Surrogate-model predictions

## In(110) (I4/mmm)/Ni5Ge3(110) (C2)
ML-r2SCAN+rVV10 results
work of separation: 2.2 J/m²

## TbHg(110) (Pm-3m)/C(110) (Fd-3m)
ML-r2SCAN+rVV10 results
remark: this method failed a lab check: work of separation
work of separation: 3.61 J/m²

## MnTe(0001) (P6_3/mmc)/PbS(100) (Fm-3m)
ML-r2SCAN+rVV10 results
work of separation: 0.34 J/m²

## Tl2PtCl6(111) (Fm-3m)/SrF2(111) (Fm-3m)
ML-r2SCAN+rVV10 results
work of separation: 0.35 J/m²

## Fd-3m La2Sn2O7(100) on Fm-3m LiBr(100)
ML-r2SCAN+rVV10 results
work of separation: 0.58 J/m²

## Pm-3m TaIr3(111) on P21 Te2O5(001)
ML-r2SCAN+rVV10 results
remark: this method failed a lab check: work of separation
work of separation: 2.03 J/m²

## Cr(100) (Im-3m)/FeNi3(110) (Pm-3m)
ML-r2SCAN+rVV10 results
work of separation: 4.19 J/m²

## P42/nmc Nb4O5(100) on Fm-3m LaBi(100)
ML-r2SCAN+rVV10 results
work of separation: 1.75 J/m²

## HoMg(110) (Pm-3m)/Ni3P(100) (I-4)
ML-r2SCAN+rVV10 results
work of separation: 3.37 J/m²

## ScGe2(010) (Cmcm)/Ir4Si5(001) (P2_1/m)
ML-r2SCAN+rVV10 results
work of separation: 2.95 J/m²

## ThRh3(111) (Pm-3m)/Ta5Ge3(101) (I4/mcm)
ML-r2SCAN+rVV10 results
work of separation: 4.27 J/m²

## Im-3m Mo(100) on F-43m InSb(110)
ML-r2SCAN+rVV10 results
remark: this method failed a lab check: work of separation
work of separation: 2.59 J/m²

## MgBe2N2(0001) (P-3m1)/AgAlO2(11-20) (P6_3/mmc)
ML-r2SCAN+rVV10 results
work of separation: 1.25 J/m²

## Pt2Si(101) (I4/mmm)/Li2ZrF6(10-10) (P-31m)
ML-r2SCAN+rVV10 results
remark: this method failed a lab check: work of separation
work of separation: 0.36 J/m²

## Im-3m V(110) on P63/mmc Ti2GaC(0001)
ML-r2SCAN+rVV10 results
work of separation: 4.5 J/m²

## Fm-3m Co(110) on I4/mcm Zr2Ni(211)
ML-r2SCAN+rVV10 results
work of separation: 4.55 J/m²